# Surrogate-model predictions for real and hypothetical materials (not simulated directly)

ML-r2SCAN meta-GGA run on TlH₅P₂O₈ (#14) finished: cohesive energy = 4.31 eV atom⁻¹
ML-r2SCAN meta-GGA run on TiCrBaO₆ (#4) finished: cohesive energy = 5.78 eV atom⁻¹
ML-r2SCAN meta-GGA run on Pt₇CaBa₂B₂ (#11) finished: cohesive energy = 5.68 eV atom⁻¹
ML-r2SCAN meta-GGA run on TaSn3Mo3C (P-3m1) finished: cohesive energy = 5.34 eV atom⁻¹
ML-r2SCAN meta-GGA run on Pt4Ag3Ga5 (P-3m1) finished: cohesive energy = 4.19 eV atom⁻¹
ML-r2SCAN+rVV10 run on Be₈Cd₁₄Ag₂₂S₉ (#115) finished: cohesive energy = 3.01 eV atom⁻¹
ML-r2SCAN meta-GGA run on ZrHf₂C₃ (#164) finished: cohesive energy = 7.92 eV atom⁻¹
ML-r2SCAN meta-GGA run on ZnTe₂O₇ (#19) finished: cohesive energy = 3.61 eV atom⁻¹
ML-r2SCAN meta-GGA run on Ga₃ZnSr₃ (#12) finished: cohesive energy = 2.62 eV atom⁻¹
ML-r2SCAN meta-GGA run on BeAl2Ge2As4 (C2/c) finished: cohesive energy = 3.64 eV atom⁻¹
ML-r2SCAN meta-GGA run on Al₁₆Pd₃Y₄ (#123) finished: cohesive energy = 4.35 eV atom⁻¹
ML-r2SCAN meta-GGA run on Ca3LaSi2Ni2 (Cm) finished: cohesive energy = 4.07 eV atom⁻¹